Learned estimates of DFT results for possibly hypothetical materials (not calculations):

[ML-HSE06 hybrid DFT] orthorhombic LiAlW2N4 (space group Pnnm), substitutional C on the N site (remark: further charges may be stable): transition level above valence band (+1/0) = 0.01 eV